Ba<sub>3</sub>Mg<sub>10</sub>Zr<sub>3</sub>Al<sub>12</sub>O<sub>37</sub> in #1, migration of the O vacancy, ion charge: -2, path: the easiest | ML-r²SCAN on a learned potential's paths | diffusion energy barrier 1.1 eV
Ga<sub>2</sub>SiS in #122, C substituting for Ga (C<sub>Ga</sub>) | an ML model of the study of a defect (r²SCAN, against HSE06's band edges) (remark: further charges may be stable) | energy of formation of the defect with the Fermi energy at the gap centre, in the growth limit that favours it 3.4 eV
ordered RbI<sub>0.6</sub>Br<sub>0.4</sub> in #12 | ML-r²SCAN+rVV10 | conduction-band effective mass 0.4 m₀
Ba7Cu16SnO24 in Pmm2 | ML-r²SCAN+U | estimated electronic band gap 0.9 eV